Estimated by a model fitted to DFT

{"compound": "Pm-3m TmAu(110) on P4132 Nb3Al2C(110)", "method": "surrogate r2SCAN+rVV10", "W_sep [J/m^2]": 2.96}
{"compound": "Nb3Se4(10-10)/Zr5Si3(10-10) interface", "method": "surrogate r2SCAN+rVV10", "W_sep [J/m^2]": 2.29}
{"compound": "TaC(100)/Y2Ti2O7(100) interface", "method": "surrogate r2SCAN+rVV10", "remark": "this method failed a lab check: work of separation", "W_sep [J/m^2]": 1.29}
{"compound": "Mo3Ge(110)/SiGe(110) interface", "method": "surrogate r2SCAN+rVV10", "remark": "this method failed a lab check: work of separation", "W_sep [J/m^2]": 4.02}
{"compound": "Pd3Sn(111)/NbIr(101) interface", "method": "surrogate r2SCAN+rVV10", "W_sep [J/m^2]": 3.91}
{"compound": "AlP(110)/Cu2GeSe3(010) interface", "method": "surrogate r2SCAN+rVV10", "W_sep [J/m^2]": 1.75}
{"compound": "ScGe(010)/MoP(0001) interface", "method": "surrogate r2SCAN+rVV10", "W_sep [J/m^2]": 3.61}
{"compound": "trigonal SiO2(10-10)/Cs2PtC2(11-20) interface", "method": "surrogate r2SCAN+rVV10", "W_sep [J/m^2]": 1.41}